{"compound": "CoGa₅B₆O₁₈(1 1̄ 0)", "space_group": "P1̄, No. 2", "method": "an ML model of the study of adsorption in HSE06 (starting from r2SCAN's structures)", "NH₃ adsorption energy (HSE06) [eV]": -2.01}
{"compound": "glassy Te₅₈Si₄₂", "method": "ML-DFT (r2SCAN)", "remark": "a learned potential made the glass", "static k value": 10.9}
{"compound": "F-43m ScPdSb(100) on Pnma PtSi(011)", "method": "ML-r2SCAN+rVV10", "remark": "this method failed a lab check", "ideal work of separation [J/m²]": 1.98}
{"compound": "glassy Ta₂O₅-Bi₂O₃ (molar ratio 76:24)", "method": "ML-DFT (r2SCAN)", "remark": "a learned potential made the glass", "static k value": 22.1}
{"compound": "C₁₃H₈Cu₂Br₃O₄", "space_group": "Cc, No. 9", "method": "ML-r2SCAN+rVV10", "ΔEf [eV/atom]": -0.22}
{"compound": "interface between In₃Pd and a-HfO₂", "method": "ML-DFT (r2SCAN)", "remark": "a learned potential made the glass; this method failed a lab check", "gate electrode EWF [eV]": 4.02}
{"compound": "Br3CuPbS7", "space_group": "P63", "method": "ML-DFT (r2SCAN)", "remark": "without LO-TO splitting", "top zone-centre optical mode [cm-1]": 473}
{"compound": "CsRb2H2Br2Cl9", "space_group": "I4mm", "method": "ML-hybrid DFT (HSE06)", "estimated E_gap [eV]": 3.56}
{"compound": "InGd₃O(1 1 1)", "space_group": "Pm3̄m, No. 221", "method": "ML-r2SCAN+rVV10", "work function [eV]": 3.67}
{"compound": "interface between AlSc and a-ZrO₂, interfacial oxygen 2 nm⁻²", "method": "ML-DFT (r2SCAN)", "remark": "a learned potential made the glass; this method failed a lab check", "gate electrode EWF [eV]": 3.58}
{"compound": "ZrW2 on AlGaSb2(001)", "method": "ML-DFT (r2SCAN)", "interfacial energy γ [J/m²]": 0.56}
{"compound": "ZnBeGeSiAs4", "space_group": "Pmc21", "method": "ML-HSEsol", "estimated E_gap [eV]": 0.85}
{"compound": "cubic SrF₂(110) grown on orthorhombic GeS(100)", "method": "ML-r2SCAN+rVV10", "remark": "this method failed a lab check", "ideal work of separation [J/m²]": 0.33}
{"compound": "RuSn₂Se₆", "space_group": "C2/m, No. 12", "system": "at 300 K", "method": "ML-r2SCAN+rVV10", "phonon thermal conductivity of the isotopically pure crystal [W m-1 K-1]": 8.9}
{"compound": "ordered Hf₀.₅Zr₀.₅O₂(0 0 1)", "space_group": "P1̄, No. 2", "method": "an ML model of the study of adsorption in HSE06+D4 (starting from r2SCAN's structures)", "H* adsorption energy ΔE_ads (hybrid DFT, HSE06+D4) [eV]": 0.98}
{"compound": "Mg2GaO2(BO3)", "space_group": "Pbam", "system": "(111) surface", "method": "ML-DFT (r2SCAN)", "ionization potential [eV]": 5.86}
{"compound": "fcc indium metal", "system": "dilute-limit Te incorporation", "method": "ML-DFT (r2SCAN)", "E_sol relative to the pure solute element [eV]": 0.11}
{"compound": "glassy S₆₁Ge₃₁Te₈", "method": "ML-r2SCAN+rVV10", "remark": "a learned potential made the glass", "volumetric mass density [g/cm3]": 2.97}
{"compound": "hexagonal Ti₂AlC(0001)/trigonal BaMg₂Sb₂(0001) contact", "method": "ML-r2SCAN+rVV10 with HSE06 band edges", "remark": "this method failed a lab check", "electron injection barrier [eV]": 0.02}
{"compound": "ScNdCs₂S₄", "space_group": "P2/c, No. 13", "method": "ML-DFT (r2SCAN)", "ion-clamped dielectric constant (r²SCAN)": 4.96}
{"compound": "CoDyRbO₃", "space_group": "Cmcm, No. 63", "method": "ML-r2SCAN+U", "electron effective mass [mₑ]": 2.56}
{"compound": "SnPdS₃", "space_group": "C2/m, No. 12", "method": "ML-r2SCAN+rVV10", "remark": "without LO-TO splitting", "top zone-centre optical mode [cm-1]": 388}
{"compound": "PbTiO₃/LaAlO₃ heterostructure, pseudomorphic on SrTiO₃(001)", "method": "an ML model of a dielectric-dependent hybrid with spin–orbit coupling", "remark": "this method failed a lab check", "valence band lineup (PbTiO₃ measured from LaAlO₃) [eV]": 1.17}
{"compound": "ordered Ba₀.₂Ca₀.₈S", "space_group": "C2/m, No. 12", "method": "ML-r2SCAN+rVV10", "electron effective mass [mₑ]": 0.46}
{"compound": "PtYGe₂", "space_group": "Cmcm, No. 63", "method": "ML-DFT (r2SCAN)", "estimated E_gap [eV]": 0.00}
{"compound": "CuHgCdLaTe4", "space_group": "I-4", "method": "ML-r2SCAN+rVV10", "estimated E_gap [eV]": 0.60}
{"compound": "Sr₇Se₁₀(1 0 0)", "space_group": "Cc, No. 9", "method": "ML-RPBE", "adsorption energy of atomic nitrogen at the GGA-RPBE level [eV]": 1.82}
{"compound": "Li2Al2W3TeO16", "space_group": "P1", "method": "ML-DFT (r2SCAN)", "optical dielectric constant": 4.35}
{"compound": "Ta₂La₃N₆(1 1 6)", "space_group": "I4/mmm, No. 139", "method": "ML-DFT (PBEsol)", "work function [eV]": 2.58}
{"compound": "melt-quenched amorphous Fe₅₁B₂₆Co₂₃", "method": "ML-DFT (r2SCAN)", "remark": "a learned potential made the glass; the modulus is about 15% above a fully relaxed glass's", "Young's modulus [GPa]": 192}
{"compound": "trigonal MgO₂H₂(0001) deposited on rhombohedral KPrS₂(0001)", "method": "ML-r2SCAN+rVV10 with HSE06 band edges", "remark": "4f levels left out", "valence band lineup (MgO₂H₂ measured from KPrS₂) [eV]": -2.83}
{"compound": "Ta3CuAg2", "space_group": "P4mm", "method": "ML-DFT (r2SCAN)", "ΔEf [eV/atom]": 0.10}